Machine-learning estimates, not calculations

With ML-estimated HSE06, we obtain for Ni$_\text{i}$ diffusion in β-gallia (+3 charge state) a migration barrier of 0.55 eV.

Calculations on Si on Ga's site next to interstitial Na in zinc-blende GaP (space group F-43m) with ML-estimated HSE06 yield a binding energy (positive if they attract) (Si_Ga(+1) + Na_i(+1) → Si_Ga–Na_i(+2)) of -0.41 eV.

With estimated HSE06, we obtain for a gallium dopant on an aluminum site neighboring an iodine dopant on a nitrogen site in wurtzite aluminum nitride (space group P6$_3$mc, no. 186) a binding energy (positive if they attract) (Ga_Al(0) + I_N(+2) → Ga_Al–I_N(+2)) of 0.16 eV.

With ML-estimated HSE06, we obtain for a lithium dopant on a tin site neighboring a tantalum dopant on a tin site in rutile stannic oxide (remark: shallow levels aren't counted) a transition level above valence band (+2/+1) of 0.14 eV.

Calculations on vacancy-assisted diffusion of substitutional bromine on oxygen sites in zircon-type hafnium orthosilicate (+1 charge state) with ML-predicted HSE06 yield a migration barrier of 4.34 eV.

With ML-estimated HSE06, we obtain for an yttrium dopant on a hafnium site neighboring nitrogen at an interstitial site in monoclinic hafnium dioxide (space group P2$_1$/c, no. 14) (remark: shallow levels aren't counted) a transition level above valence band (+2/+1) of 1.24 eV.

Calculations on a rhenium dopant on a lanthanum site neighboring a titanium dopant on a lanthanum site in rhombohedral lanthanum aluminum oxide with ML-HSE06 yield a binding energy (positive if they attract) (Re_La(+2) + Ti_La(+1) → Re_La–Ti_La(+3)) of 0.25 eV.

With estimated HSE06, we obtain for potassium at an interstitial site neighboring manganese at an interstitial site in molybdenite (molybdenum(IV) sulfide) (space group P6$_3$/mmc, no. 194) (remark: shallow levels aren't counted) a transition level above valence band (+2/+1) of 0.94 eV.

With ML-estimated HSE06, we obtain for vacancy-assisted diffusion of substitutional titanium on germanium sites in diamond-cubic germanium (neutral) a migration barrier of 1.41 eV.

Calculations on a fluorine dopant on an oxygen site neighboring manganese at an interstitial site in α-stannous oxide (space group P4/nmm, no. 129) with surrogate HSE06 yield a binding energy (positive if they attract) (F_O(+1) + Mn_i(+2) → F_O–Mn_i(+3)) of -0.44 eV.

With surrogate HSE06, we obtain for interstitial Fe next to interstitial H in diamond cubic Si (space group Fd-3m) a binding energy (positive if they attract) (Fe_i(0) + H_i(+1) → Fe_i–H_i(+1)) of 0.71 eV.

Calculations on a hafnium dopant on a tungsten site neighboring the selenium vacancy in 2H-tungsten diselenide with ML-predicted HSE06 yield a binding energy (positive if they attract) (Hf_W(0) + v_Se(0) → Hf_W–v_Se(0)) of 0.44 eV.

Calculations on a calcium dopant on a hafnium site neighboring a hafnium-on-oxygen antisite in ordered Hf$_{0.5}$Zr$_{0.5}$O$_2$ (space group Pc, no. 7) (ordered alloy structure) with ML-HSE06 yield a binding energy (positive if they attract) (Ca_Hf(-2) + Hf_O(-1) → Ca_Hf–Hf_O(-3)) of 0.08 eV.

With ML-HSE06, we obtain for Ga on O's site next to interstitial Mn in monoclinic ZrO2 (space group P21/c) (remark: shallow levels aren't counted) a transition level above valence band (+7/+5) of 1.78 eV.

Calculations on P on In's site next to interstitial Na in zinc-blende InP (space group F-43m) with ML-predicted HSE06 (remark: shallow levels aren't counted) yield a transition level above valence band (+3/+2) of 0.49 eV.

With surrogate HSE06, we obtain for a rhenium dopant on a beryllium site neighboring a sulfur dopant on an oxygen site in bromellite (beryllia) a binding energy (positive if they attract) (Re_Be(+3) + S_O(0) → Re_Be–S_O(+3)) of 0.67 eV.

Calculations on Se$_\text{i}$ diffusion in zinc-blende gallium antimonide (+2 charge state) with ML-estimated r²SCAN yield a migration barrier of 1.02 eV.

With estimated HSE06, we obtain for a gallium dopant on a cadmium site neighboring a titanium dopant on a cadmium site in zinc-blende cadmium telluride a binding energy (positive if they attract) (Ga_Cd(+1) + Ti_Cd(+2) → Ga_Cd–Ti_Cd(+3)) of -0.45 eV.

With surrogate HSE06, we obtain for B on Al's site next to interstitial Be in alpha-Al2O3 (space group R-3c) a binding energy (positive if they attract) (B_Al(-2) + Be_i(0) → B_Al–Be_i(-2)) of 2.32 eV.

Calculations on Mn on Zn's site next to a vacancy of Zn in wurtzite ZnO (space group P63mc) with estimated HSE06 yield a binding energy (positive if they attract) (between neutral defects) of 1.5 eV.

Calculations on Ni$_\text{i}$ diffusion in tetragonal strontium titanium oxide (+3 charge state) with ML-predicted r²SCAN yield a migration barrier of 2.07 eV.

Calculations on Sn$_\text{i}$ diffusion in ordered zinc-blende Si$_{0.5}$Ge$_{0.5}$ (-1 charge state) with ML-predicted r²SCAN yield a migration barrier of 1.04 eV.

Calculations on Br$_\text{i}$ diffusion in zinc-blende ZnTe (+3 charge state) with estimated r²SCAN yield a migration barrier of 0.92 eV.

With ML-predicted HSE06, we obtain for Pd$_\text{i}$ diffusion in α-quartz silicon dioxide (+2 charge state) a migration barrier of 0.52 eV.